Task: estimate the ML-r²SCAN with HSE06 band edges result for the interface between ScH₂ and AlGaN₂(0001) (remark: this method failed a lab check).
Answer: n-type SBH 1.08 eV

Task: estimate the ML-r²SCAN with HSE06 band edges result for the interface between ErS and diamond(110) (remark: this method failed a lab check; 4f levels left out).
Answer: n-type SBH 4.24 eV

Q: What does ML-r²SCAN with HSE06 band edges give for the interface between Pt₇Cu and CdS(0001) (remark: this method failed a lab check)?
A: The n-type SBH is 0.47 eV.

Task: estimate the ML-r²SCAN with HSE06 band edges result for the interface between Ni₂Ga₃ and ZnO(101̄0) (remark: this method failed a lab check).
Answer: n-type SBH 0.02 eV

Q: What does ML-r²SCAN with HSE06 band edges give for AuGa on β-Ga2O3(010) (remark: this method failed a lab check)?
A: The n-type SBH is 0.70 eV.

Q: What does ML-r²SCAN with HSE06 band edges give for the interface between ZrMo₂ and AlSb(110) (remark: this method failed a lab check)?
A: The n-type SBH is 0.77 eV.

Q: What does ML-r²SCAN with HSE06 band edges give for the interface between ErPt₂ and H-terminated diamond(110) (remark: this method failed a lab check; 4f levels left out)?
A: The n-type SBH is 4.58 eV.

Q: What does ML-r²SCAN with HSE06 band edges give for the interface between α-FeSi₂ and 4H-SiC(0001) (remark: this method failed a lab check)?
A: The n-type SBH is 1.12 eV.